the Li-Ga-Cu-Au compound Li$_{16}$Ga$_{8}$CuAu$_{7}$ [Pca2$_{1}$] was studied in ML-DFT-r2SCAN, where its wavelength (dip in reflectance) equals 461 nm.
the La-Pd-In compound La$_{5}$Pd$_{4}$In [P4/mmm] was studied in ML-DFT-r2SCAN, where its wavelength (dip in reflectance) equals 580 nm.
the Mg-Fe-Ru compound Mg$_{4}$FeRu$_{5}$ [P4/mmm] was studied in ML-DFT-r2SCAN, where its wavelength (dip in reflectance) equals 496 nm.
YbRh2Ge2 [I4/mmm] was studied in ML-DFT-r2SCAN, where its wavelength (dip in reflectance) equals 469 nm.
Within ML-DFT-r2SCAN, MgCu6Ge2 [P4/mmm] is found to have a wavelength (dip in reflectance) of 498 nm.
Within ML-DFT-r2SCAN, Sc6AuSb2 [P-62m] is found to have a wavelength (dip in reflectance) of 487 nm.
Within ML-DFT-r2SCAN, the Cu-Sn-Ru-Au compound Cu$_{3}$SnRuAu [P4mm] is found to have a wavelength (dip in reflectance) of 483 nm.
Within ML-DFT-r2SCAN, the Ba-Mg-Pt-Au compound Ba$_{2}$MgPtAu [P4/nmm] is found to have a wavelength (dip in reflectance) of 450 nm.